Task: estimate the ML-r2SCAN result for Ba10(O2)(PO4)6 (P-3, #147).
Answer: shear sound velocity 2.5 km s⁻¹

Q: What does ML-r2SCAN give for SrMg3ZnGe2Bi2P4 (I-4, #82)?
A: The shear sound velocity is 2.4 km s⁻¹.

Task: estimate the ML-r2SCAN result for LaZrFe (I41/acd, #142).
Answer: shear sound velocity 1.7 km s⁻¹

Q: What does ML-r2SCAN give for La7Ni2Te2 (Imm2)?
A: The shear sound velocity is 1.7 km s⁻¹.

Q: What does ML-r2SCAN give for NiCu6Sn (Pmmn, #59)?
A: The shear sound velocity is 2.3 km s⁻¹.

Task: estimate the ML-r²SCAN+rVV10 result for ordered GeTe0.25S0.75 (P-1, #2).
Answer: shear sound velocity 2.0 km s⁻¹

Task: estimate the ML-r2SCAN result for Ti4Nb2In (C2/m, #12).
Answer: shear sound velocity 2.4 km s⁻¹

Task: estimate the ML-r2SCAN result for Y4SrInAl5 (P-6m2, #187).
Answer: shear sound velocity 3.1 km s⁻¹